The following values are all machine-learning estimates of the named functional's results, rather than calculations or measurements. Some random noise has been added.

Within surrogate r2SCAN, the best-site segregation energy (interface minus semiconductor interior) for an interface between W and Ge(001) containing a single Sb atom replacing Ge (remark: an idealized interface) comes to about -1.42 eV.
Next is Te at a site normally held by Si at the Al (fcc)/Si(111) interface (remark: an idealized interface), where surrogate r2SCAN puts the interface segregation energy (lowest-energy interface site minus semiconductor bulk site) at -1.5 eV.
Surrogate HSE06 defect binding energy (pair and separate parts all uncharged, positive means bound) for silicon with Pd on the Si sublattice sitting right next to a single B interstitial: 3.4 eV.
According to surrogate HSE06, the pair stabilization energy (energy saved by combining two neutral defects into a neutral complex) for the Nb interstitial as a nearest neighbour of Hf substituting for In in zinc-blende InP equals about 0.65 eV.
Here the work of separation for Au(111) deposited over S at a coverage of 0.38 ML on Ta-ended ε-Fe2N-type Ta2N(0001) (remark: not checked against measurements) is given by surrogate r2SCAN as 0.6 J/m².
For In on a host lattice site at the Si(111) face beneath a layer of YPb2 (relaxed from COD 1523371) (remark: an idealized interface), the interface segregation energy (referenced to the dopant inside the semiconductor, negative if the best interface site attracts it) expected from surrogate r2SCAN is -0.8 eV.
For the HfGe (FeB type)/Si(001) heterointerface hosting an extra Ta atom between lattice sites (remark: an idealized interface), the bulk-to-interface segregation energy expected from surrogate r2SCAN is -3.42 eV.
Surrogate r2SCAN predicts the interface segregation energy (lowest-energy interface site minus semiconductor bulk site) for Si at a site normally held by Ge at the amorphous Ga2O3/Ge(001) interface (remark: an idealized interface; a learned potential made the glass) to be -1.96 eV.
For reference, the surrogate HSE06 pair stabilization energy (energy saved by combining two neutral defects into a neutral complex) for the nearest-neighbour pair of the Si_Ge substitutional defect and Cl substituting for O in rutile GeO2 is 0.94 eV.
Turning to the complex formed when the Pt_i defect joins a dopant-vacancy complex of composition Al4V in Si, the surrogate HSE06 attachment energy (one extra neutral interstitial joining a neutral cluster, positive if bound) amounts to 3.4 eV.
The entry for an interface holding O impurities at 6.7e14 cm⁻² between Cr(110) and antifluorite-type Na2O(111) (remark: not checked against measurements) records the surrogate r2SCAN work of separation (relaxed, with the impurity staying on whichever surface gives the lower energy) as 0.5 J/m2.
Applied to As substituting for Si at the interface of PtIn2 on Si(001) (remark: an idealized interface), surrogate r2SCAN gives the solute segregation energy (energy with the dopant at its preferred interface site less that with it in the semiconductor) as -0.4 eV.
Note that the surrogate r2SCAN relaxed separation energy per unit area for the Bi(0001)/W-ended tungsten carbide-type WC(0001) boundary decorated with an amount of Cl equivalent to 1.14 ML (remark: not checked against measurements) is 0.01 J/m2.
Turning to one In atom in place of a host Hf atom directly beside Co occupying one Si site in HfSiO4 (I41/amd), the surrogate HSE06 binding energy (energy released when two neutral defects form a neutral pair) amounts to about 1.14 eV.
Method: surrogate HSE06; property: neutral binding energy (referenced to the two isolated neutral defects, positive if pairing is favoured); structure: substitutional Pd on the Si site and Pt substituting for Si side by side in silicon; value: about 0.66 eV.
Question: For an interface holding a sheet density of 2.7e14 F atoms per cm² between Ir(001) and pseudobrookite-type Ta3N5(011) (remark: not checked against measurements), what is the relaxed interfacial work of separation in surrogate r2SCAN? Answer: 1.65 J/m2.
We report the surrogate HSE06 incremental interstitial binding energy for an extra Cr atom between lattice sites held at the As3V complex in Ge (Fd-3m) (remark: all defects neutral) as about 2.5 eV.
